Values estimated by a neural network for known or invented materials (not first-principles results)

Sr₂Sc₅Zn₄Ag₄Au₂ [P4/mmm]
functional: ML-r2SCAN meta-GGA
predicted energy gap: 0.0 eV

LuCu₄Co₇O₁₆ [P2/m]
functional: ML-r2SCAN+U
shear elastic modulus: 96 GPa

Sr₃Mg₉N₈ [R3̄], (101̄1) facet
functional: ML-r2SCAN+U
surface energy per unit area: 1.1 J m⁻²

In8SeS5Cl6 [Cm]
functional: ML-r2SCAN+rVV10
me*: 0.6 m₀

La₂Sc₄Si₅O₁₉ [I4̄]
functional: ML-r2SCAN, quasi-harmonic to first order
r²SCAN orientation-averaged coefficient of linear thermal expansion at 300 K: 6 10⁻⁶/K

PtMgRuGa [P4mm]
functional: ML-r2SCAN meta-GGA
E_f: -0.6 eV/atom

LaAl [Pm-3m]
functional: ML-r2SCAN meta-GGA
plasma energy ħω_p: 3.2 eV

tetragonal ZrSiS(001) on a hexagonal WSe₂(0001) substrate
functional: ML-r2SCAN+rVV10
remark: this method failed a lab check
separation work: 0.3 J m⁻²

MnB2O4 [P-1]
functional: ML-HSE06 hybrid DFT
high-frequency dielectric constant ε∞: 3.2

ordered In₀.₇₅Al₀.₂₅Sb [P4̄3m], (210) facet, from the bulk band edges
functional: ML-r2SCAN+rVV10
VBM depth below vacuum: 4.6 eV

Sb₂O₅ [P4₁2₁2]
functional: ML-HSE06 hybrid DFT
high-frequency dielectric constant ε∞: 3.6

Zn₂GeSiP₄ [I4̄], Ga-on-Si substitution
functional: ML-DD-RSH-CAM
remark: further charges may be stable
acceptor ionization energy (1−/0): 0.0 eV

a-Se₀.₃₇Ge₀.₂₄Te₀.₂Si₀.₁₉
functional: ML-r2SCAN with HSE06's shift
remark: a learned potential made the glass; this method failed a lab check
predicted optical gap E_opt from Tauc extrapolation: 1.1 eV

FeMo₃S₈ [P3m1], (0001) facet
functional: ML-r2SCAN+rVV10
WF: 5.7 eV

EuGe2-type SrGe₂, Ge–Sr antisite pair, charge: 0
functional: ML-r2SCAN meta-GGA
swap energy ΔE_swap for two nearby atoms: 3.7 eV

ZrNa₃ [P6₃/mmc], (101̄3) facet
functional: ML-r2SCAN meta-GGA
surface energy per unit area: 0.3 J m⁻²

AgPtAsS₂ [Cmc2₁], S-on-Pt antisite, in the growth regime where the defect forms most readily
functional: ML-r2SCAN with HSE06 band edges
remark: further charges may be stable
midgap formation energy: 1.6 eV

C₁₃H₈I₂O [Ccc2]
functional: ML-HSE06 hybrid DFT
predicted energy gap: 3.4 eV

Hf₄C₃P [P6₃/mmc]
functional: ML-r2SCAN meta-GGA
predicted energy gap: 0.0 eV

KGeO₂ [P2₁/c], (001) facet
functional: ML-r2SCAN+rVV10
VBM depth below vacuum: 4.3 eV

a-SiO₂/(Tb,Ho)Ox/a-HfO₂ (Tb:Ho = 75:25 in the interlayer)
functional: ML-r2SCAN meta-GGA
remark: a learned potential made the glass; this method failed a lab check; the HfO2 is largely crystalline
threshold voltage shift: -0.40 V

Li₂Cr₃In₂Ge₃ [I4/mcm], (112) facet
functional: ML-RPBE
ΔE_ads(OH) at the RPBE level: -1.0 eV

a-Se₀.₄₅Sb₀.₄₄S₀.₁₁
functional: ML-r2SCAN with HSE06's shift
remark: a learned potential made the glass; this method failed a lab check
predicted optical gap E_opt from Tauc extrapolation: 1.3 eV

C₂₂H₂₆F₂CuN₂O₄ [P1̄]
functional: ML-r2SCAN+rVV10
me*: 25 m₀

Y₈Al₄In₅Pt₄ [Pmmm]
functional: ML-r2SCAN meta-GGA
plasma energy ħω_p: 2.7 eV

ThCo2Si2 [I4/mmm], (001) surface
functional: an ML model of the study of adsorption in HSE06 (starting from r2SCAN+rVV10's structures)
energy of oxygen adsorption with the Heyd–Scuseria–Ernzerhof (HSE06) functional: -2.0 eV

Ba₂TaN₃ [C2/c], Ta self-interstitial
functional: ML-r2SCAN with HSE06 band edges
remark: further charges may be stable
acceptor ionization energy (1−/0): 2.6 eV

Fm-3m VN(100) on P42/nmc ZrO2(001)
functional: ML-r2SCAN+rVV10 with HSE06 band edges
remark: this method failed a lab check
n-SBH: 1.2 eV

MgAl₂SiSb₄ [Pmn2₁]
functional: ML-HSE06 hybrid DFT
predicted energy gap: 1.4 eV

BaMn₂P₂ [I4/mmm]
functional: ML-r2SCAN meta-GGA
hole eff. mass: 1.1 m₀

Cu host with Y solute at T = 650 K
functional: ML-r2SCAN meta-GGA
grain boundary segregation free energy: -1.4 eV

La5Cd2As [I4/mcm]
functional: ML-r2SCAN meta-GGA
plasma energy ħω_p: 1.9 eV